Estimated by a model fitted to DFT

Formula; Space group; System; Method; Remark; Result
β-Ga2O3; C2/m; Fe-on-Ga substitution next to one Fe atom in place of a host Ga atom; ML-predicted HSE06; -; pair binding energy at total charge -1 0.06 eV
monoclinic HfO2; P21/c; single Fe atom replacing Hf in the first coordination shell of N substituting for O; ML-predicted HSE06; -; binding energy (positive if they attract) (between neutral defects) 1.63 eV
TiO2; -; substitutional Be on the Ti sublattice diffusing with a Ti vacancy carrying total charge -6, rutile; ML-predicted r2SCAN; -; migration energy 1.34 eV
GaSb; F-43m; vacancy-mediated Na diffusion, zinc-blende, on Ga's site, paired with a vacancy of Ga, charge -3; ML-r2SCAN; -; migration energy 1.93 eV
rhombohedral LaAlO3; -; Cr interstitial paired with a single Si atom replacing La at nearest-neighbour distance; surrogate HSE06; -; complex binding energy for total charge +5 1.09 eV
alpha-quartz SiO2; P3221; Sr substituting for Si as a nearest neighbour of the V_Si defect; surrogate HSE06; shallow levels aren't counted; ε(-4/-6) referenced to the valence band edge 6.49 eV
diamond cubic Si; Fd-3m; nearest-neighbour configuration of the Cu interstitial and the Se_Si substitutional defect; estimated HSE06; shallow levels aren't counted; +1/0 thermodynamic level below the CBM 0.25 eV
bixbyite In2O3; -; S atom occupying an O site paired with a Co interstitial; ML-HSE06; shallow levels aren't counted; transition level above valence band (+2/+1) 1.97 eV
θ-Al2O3; -; nearest-neighbor pair of a Zr atom occupying an Al site and a F atom occupying an O site; estimated HSE06; -; binding energy (positive if they attract) (between neutral defects) 1.72 eV
alpha-quartz GeO2; P3121; calcium atom occupying a germanium site next to interstitial chromium; surrogate HSE06; shallow levels aren't counted; thermodynamic +2/+1 level above the valence band 0.84 eV
4H-SiC; -; first-neighbour pair formed by a single Be interstitial and Mg occupying one C site; ML-predicted HSE06; -; defect-pair binding energy for Mg_C(0) + Be_i(+2) → Mg_C–Be_i(+2) 1.74 eV
BN; F-43m; nearest-neighbor pair of a Be interstitial and P replacing a B atom; surrogate HSE06; shallow levels aren't counted; ε(0/-1) − E_V 5.45 eV